Machine-learned estimates follow: all values approximate what the named method would give, and none is a calculation or measurement. Some random noise has been added.

Method: ML-predicted HSE06 hybrid DFT; property: E_bind (neutral pair from neutral constituents, energy cost of separating the pair); structure: a missing Se atom paired with an O dopant on a Se site in cubic zinc monoselenide; value: about 0.87 eV.
With exchange and correlation described by ML-predicted HSE06 hybrid DFT, the pair binding energy (neutral charge states, negative if unbound) for As occupying one S site directly beside a single Li adatom in monolayer MoS₂ is 1.60 eV.
For the carbon–carbon complex (C_Sr–C_Ti) in tetragonal STO, ML-predicted HSE06 hybrid DFT gives the binding energy (positive if they attract) (between neutral defects) as 1.4 eV.
The ML-predicted HSE06 hybrid DFT result for the binding energy (positive if they attract) (between neutral defects) of a Sn–Co defect pair (SnZn–CoZn) in B4 zinc monoxide is 1.0 eV.
ML-predicted HSE06 hybrid DFT binding energy (neutral defects, positive = bound) for the P-W pair (P_O–W_Hf) in hafnium oxide (Pca21): 1.6 eV.
The neutral-pair binding energy for the Cl adatom and substitutional Ta on the Mo site in adjacent positions in the monolayer MoS₂ lattice, according to ML-predicted HSE06 hybrid DFT, is 0.7 eV.
Question: For the Te_O–Ag_Ga complex in monoclinic Ga2O3, what is the pair binding energy for neutral pair from neutral constituents (energy released on pairing) in ML-predicted HSE06 hybrid DFT? Answer: 1.4 eV.
